Machine-learning estimates, not calculations

{"formula": "SnO2", "sg": "P42/mnm", "case": "Mn migration by the vacancy mechanism, rutile, on Sn's site, paired with a vacancy of Sn, charge -1", "xc": "ML-predicted HSE", "migration barrier [eV]": 3.49}
{"formula": "hexagonal lanthanum oxide", "case": "migration of the Ta interstitial, q = +3", "xc": "estimated r²SCAN", "migration barrier [eV]": 1.8}
{"formula": "zincblende boron arsenide", "case": "migration of the Sb interstitial, q = -1", "xc": "ML-predicted HSE", "migration barrier [eV]": 1.68}
{"formula": "diamond-cubic carbon", "case": "Va_C-mediated As_C diffusion, q = +1", "xc": "ML-HSE", "migration barrier [eV]": 9.18}
{"formula": "bulk 2H-tungsten diselenide", "case": "migration of the Pt interstitial, q = 0", "xc": "ML-r²SCAN", "migration barrier [eV]": 1.05}
{"formula": "ordered crystalline IGZO", "case": "migration of the vanadium interstitial, q = +2", "xc": "ML-r²SCAN", "migration barrier [eV]": 1.09}
{"formula": "monoclinic hafnium oxide", "case": "migration of the Ni interstitial, q = +3", "xc": "estimated r²SCAN", "migration barrier [eV]": 3.42}
{"formula": "cuprite cuprous oxide", "case": "migration of the Mo interstitial, q = 0", "xc": "ML-predicted r²SCAN", "migration barrier [eV]": 0.85}
{"formula": "4H-silicon carbide", "case": "migration of the Ti interstitial, q = 0", "xc": "ML-predicted HSE", "migration barrier [eV]": 2.67}
{"formula": "ZnSe", "sg": "F-43m", "case": "Cr migration by the interstitial mechanism, zinc-blende, charge +1", "xc": "ML-estimated HSE", "migration barrier [eV]": 0.57}
{"formula": "CaF2", "sg": "Fm-3m", "case": "Ta migration by the vacancy mechanism, fluorite-type, on Ca's site, paired with a vacancy of Ca, charge 0", "xc": "ML-predicted r²SCAN", "migration barrier [eV]": 2.82}
{"formula": "C54 titanium disilicide", "case": "Va_Si-mediated Te_Si diffusion", "xc": "ML-r²SCAN", "migration barrier [eV]": 1.18}